Estimates for ideal, clean interfaces

When Rh(100) (Fm-3m)/ZnS(100) (F-43m) is calculated with ML-r²SCAN+rVV10 (remark: this method failed a lab check: work of separation), the interfacial work of separation is 2.81 J m⁻².

When Mn5Ge3(10-10) (P63/mcm)/ZrGeO4(001) (I41/a) is calculated with ML-r²SCAN+rVV10 (remark: this method failed a lab check: work of separation), the interfacial work of separation is 1.06 J m⁻².

We ran ML-r²SCAN+rVV10 on GaN(10-10) (P63mc)/CaMg2Bi2(10-11) (P-3m1) and found that its interfacial work of separation is 0.94 J m⁻².

When ZrRu(100) (Pm-3m)/YSi2(101) (I41/amd) is calculated with ML-r²SCAN+rVV10, the interfacial work of separation is 4.68 J m⁻².

We ran ML-r²SCAN+rVV10 on Au(110) (Fm-3m)/MoB2(01-12) (R-3m) and found that its interfacial work of separation is 2.81 J m⁻².

When Zr(0001) (P63/mmc)/CaMg2N2(10-11) (P-3m1) is calculated with ML-r²SCAN+rVV10 (remark: this method failed a lab check: work of separation), the interfacial work of separation is 1.51 J m⁻².

We ran ML-r²SCAN+rVV10 on MnPd(110) (P4/mmm)/ZrO2(101) (P42/nmc) (remark: this method failed a lab check: work of separation) and found that its interfacial work of separation is 1.32 J m⁻².

When Bi4Si3O12(100) (I-43d)/CdSe(11-20) (P63mc) is calculated with ML-r²SCAN+rVV10, the interfacial work of separation is 0.36 J m⁻².